## CaSn3 contact on CdZnTe2(110)
ML-r2SCAN with HSE06 band edges results
remark: this method failed a lab check
electron barrier: 0.33 eV

## Cu2As on AlN(0001)
ML-r2SCAN with HSE06 band edges results
remark: this method failed a lab check
electron barrier: 2.18 eV

## ytterbium contact on germanium(111)
ML-r2SCAN with HSE06 band edges results
remark: this method failed a lab check
electron barrier: 0.41 eV

## Ti2Cu3 on Si(110), with segregated O
ML-r2SCAN with HSE06 band edges results
remark: this method failed a lab check
electron barrier: 0.38 eV

## ScRe2 contact on H-terminated diamond(110)
ML-r2SCAN with HSE06 band edges results
remark: this method failed a lab check
electron barrier: 4.47 eV

## Zr3Fe contact on H-terminated diamond(111)
ML-r2SCAN with HSE06 band edges results
remark: this method failed a lab check
electron barrier: 4.05 eV

## V3Ir contact on 4H-SiC(000-1)
ML-r2SCAN with HSE06 band edges results
remark: this method failed a lab check
electron barrier: 1.40 eV

## Er2Pt contact on boron arsenide (110)
ML-r2SCAN with HSE06 band edges results
remark: this method failed a lab check; 4f levels left out
electron barrier: 1.46 eV

## HfRu contact on cadmium sulfide (000-1)
ML-r2SCAN with HSE06 band edges results
remark: this method failed a lab check
electron barrier: 0.38 eV

## iron contact on O-terminated diamond(111)
ML-r2SCAN with HSE06 band edges results
remark: this method failed a lab check
electron barrier: 3.36 eV

## Sc5Si3 contact on silicon(001), with Te segregated at the interface
ML-r2SCAN with HSE06 band edges results
remark: this method failed a lab check
electron barrier: 0.20 eV

## Y2Au on AlN(000-1)
ML-r2SCAN with HSE06 band edges results
remark: this method failed a lab check
electron barrier: 2.06 eV